Rough figures, taken from calculations and perturbed at random

[approximate HSE06] silicon, P substituting for Si paired with the Si vacancy: +1/0 charge-state transition energy above the VBM = 0.09 eV